Machine-learning estimates, not calculations

Crystal; Theory; Remark; Work of separation W_sep [J m-2]
orthorhombic Ti3B4(001) on top of cubic rhodium(111); ML-predicted r2SCAN+rVV10; -; 5
cubic potassium oxide (111) on top of rhombohedral Bi4Te3(10-14); ML-predicted r2SCAN+rVV10; -; 0.35
Pnnm PtGe2(110) on Pnma Ni2Si(001); ML-predicted r2SCAN+rVV10; -; 2.61
trigonal platinum diselenide (0001) on top of tetragonal copper dialuminide (110); ML-predicted r2SCAN+rVV10; -; 0.76
hexagonal vanadium diboride (10-11) on top of orthorhombic AgCu2PS4(010); ML-predicted r2SCAN+rVV10; this method failed a lab check: work of separation; 1.26
rhombohedral barium hexafluorostannate (10-10) on top of rhombohedral praseodymium aluminate (01-12); ML-predicted r2SCAN+rVV10; -; 1.29
hexagonal tantalum diboride (0001) on top of cubic cadmium telluride (111)A; ML-predicted r2SCAN+rVV10; this method failed a lab check: work of separation; 2.11
Im-3m W(110) on Pnma Ir2Si(001); ML-predicted r2SCAN+rVV10; -; 4.91
tetragonal CuAu(001) on top of cubic yttrium sesquicarbide (100); ML-predicted r2SCAN+rVV10; -; 2.59
cubic Sc3InN(110) on top of orthorhombic Nb2B3(010); ML-predicted r2SCAN+rVV10; -; 2.38
Pnnm FeP2(010) on Pca21 HfO2(110); ML-predicted r2SCAN+rVV10; -; 1.44
rhombohedral MgAl2Se4(0001) on top of trigonal BaMg2P2(0001); ML-predicted r2SCAN+rVV10; -; 0.31
Pm-3m TbHg(100) on P-62m TaN(10-10); ML-predicted r2SCAN+rVV10; -; 3.97
P2/c InTaO4(110) on Cmcm NaAlF4(010); ML-predicted r2SCAN+rVV10; -; 0.96
rhombohedral LaCuO3(01-12) on top of hexagonal molybdenum mononitride (10-10); ML-predicted r2SCAN+rVV10; -; 4.83
cubic lithium(110) on top of tetragonal cesium azide (101); ML-predicted r2SCAN+rVV10; this method failed a lab check: work of separation; 0.51
rhombohedral perovskite-structured lanthanum aluminate (10−14) covered by CuAu(101); ML-predicted r2SCAN+rVV10; this method failed a lab check: a work of adhesion's change between two substrates; 1.18
rhombohedral diyttrium carbide (10-14) on top of cubic Ta3Al2C(100); ML-predicted r2SCAN+rVV10; -; 3
CuPd(110) on NiSi(011) (MnP structure); ML-predicted r2SCAN+rVV10; this method has passed no lab check, and failed one on pairs that react; 3.56
cubic potassium(100) on top of tetragonal zirconium trialuminide (001); ML-predicted r2SCAN+rVV10; -; 0.87
Cmcm TaB(001) on P42/mnm GeO2(100); ML-predicted r2SCAN+rVV10; this method failed a lab check: work of separation; 2.67
orthorhombic tungsten ditelluride (001) on top of hexagonal lanthanum fluoride selenide (0001); ML-predicted r2SCAN+rVV10; this method failed a lab check: work of separation; 0.3
orthorhombic scandium monosilicide (001) on top of cubic calcium(111); ML-predicted r2SCAN+rVV10; -; 1.59
trigonal Ni2In3(0001) on top of hexagonal ZrNi3(0001); ML-predicted r2SCAN+rVV10; -; 2.78